Estimated by a model fitted to DFT

formula & space group & case & theory & migration barrier [eV] \\
\hline
InGaZnO$_4$ & #10 & interstitial Fe (Fe$_\text{i}$) diffusion, ordered crystalline, singly positive & estimated HSE06 & 0.34 \\
Si$_2$N$_2$O & #36 & vacancy-assisted diffusion of substitutional Cl on N sites, orthorhombic, singly negative & ML-predicted r²SCAN & 4.69 \\